Task: estimate the ML-r²SCAN result for tetragonal SrFeAsN [P4/nmm].
Answer: bulk modulus B 85 GPa

Q: What does ML-r2SCAN+rVV10 give for RaSrSe2 [C2/m]?
A: The bulk modulus B is 40.9 GPa.